1. CaPb3 contact on ZnO(10-10): ML-r2SCAN meta-GGA specific interface energy γi -1.1 J/m^2
2. TaRu contact on Si(110), with Ga segregated at the interface: ML-r2SCAN meta-GGA specific interface energy γi 0.1 J/m^2
3. HfMo2 on SiGe(110): ML-r2SCAN meta-GGA specific interface energy γi 0.3 J/m^2
4. Cr3Si on Ga2AsP(110): ML-r2SCAN meta-GGA specific interface energy γi 2.0 J/m^2
5. AuCu3 on AlGaAs2(001): ML-r2SCAN meta-GGA specific interface energy γi 0.9 J/m^2
6. LaPb3 on GaAs(001): ML-r2SCAN meta-GGA specific interface energy γi 0.0 J/m^2
7. MgB2 contact on ZnO(0001): ML-r2SCAN meta-GGA specific interface energy γi -3.9 J/m^2
8. AuPb3 contact on Ga2AsSb(001): ML-r2SCAN meta-GGA specific interface energy γi 0.5 J/m^2
9. TaB contact on CdTe(110): ML-r2SCAN meta-GGA specific interface energy γi 2.1 J/m^2
10. RhSn2 contact on InAlAs2(110): ML-r2SCAN meta-GGA specific interface energy γi 0.8 J/m^2
11. ScNi2Ga contact on AlN(10-10): ML-r2SCAN meta-GGA specific interface energy γi 1.3 J/m^2
12. BeCu on AlN(000-1): ML-r2SCAN meta-GGA specific interface energy γi 1.8 J/m^2
13. La3Sn7 contact on AlGaAs2(110): ML-r2SCAN meta-GGA specific interface energy γi 0.2 J/m^2
14. RhO2 contact on CdS(000-1): ML-r2SCAN meta-GGA specific interface energy γi -0.1 J/m^2
15. PtSi contact on ZnTe(001): ML-r2SCAN meta-GGA specific interface energy γi 0.8 J/m^2
16. HfPd3 contact on GaN(000-1): ML-r2SCAN meta-GGA specific interface energy γi 1.7 J/m^2
17. NbCrN on ZnSe(001): ML-r2SCAN meta-GGA specific interface energy γi 0.0 J/m^2
18. YZn12 contact on Ge(110): ML-r2SCAN meta-GGA specific interface energy γi 0.7 J/m^2
19. PtGe contact on CdZnTe2(001): ML-r2SCAN meta-GGA specific interface energy γi 0.8 J/m^2
20. V3Pt on AlGaN2(0001): ML-r2SCAN meta-GGA specific interface energy γi 1.0 J/m^2
21. V3Ir contact on ZnTe(001): ML-r2SCAN meta-GGA specific interface energy γi 1.6 J/m^2
22. Ti3Pd5 on Ge(111): ML-r2SCAN meta-GGA specific interface energy γi 0.1 J/m^2
23. V3Pd on 4H-SiC(0001): ML-r2SCAN meta-GGA specific interface energy γi 1.4 J/m^2
24. CoGa3 contact on Ge(110): ML-r2SCAN meta-GGA specific interface energy γi 0.8 J/m^2